Estimated by a model fitted to DFT

crystal; symmetry; system; functional; remark; result
β-Si3N4; P63/m; Na on Si's site next to P on Si's site; surrogate HSE06; -; binding energy for Na_Si(-3) + P_Si(+1) → Na_Si–P_Si(-2) 2.2 eV
monoclinic HfO2; -; C_Hf-Cr_i complex; ML-estimated HSE06; shallow levels aren't counted; E(+1/0) − E_VBM 3.32 eV
cubic Sc2O3; Ia-3; Ca on Sc's site next to Ti on Sc's site; estimated HSE06; shallow levels aren't counted; CBM-referenced depth of ε(+1/0) 5.25 eV
zinc-blende CdTe; -; As_Te-N_Te pair; ML-estimated HSE06; -; binding energy with the Fermi level at the valence band's top 0.56 eV
cubic Y2O3; Ia-3; La at a site normally held by Y and Al at a site normally held by Y side by side; estimated HSE06; -; pair binding energy (Al_Y(-1) + La_Y(0) → Al_Y–La_Y(-1)) 0.21 eV
rutile GeO2; -; C at a Ge site next to a Hf_Ge substitution; surrogate HSE06; -; binding energy of the pair in charge state 0 0.43 eV
rock-salt MgO; -; C_O-Ga_Mg pair; surrogate HSE06; -; binding energy (positive if they attract) (C_O(+4) + Ga_Mg(+1) → C_O–Ga_Mg(+5)) -1.01 eV
monoclinic ZrO2; -; nearest-neighbour configuration of Ta on the Zr sublattice and the Cd-on-Zr substitution; estimated HSE06; shallow levels aren't counted; E(+1/0) − E_VBM 0.96 eV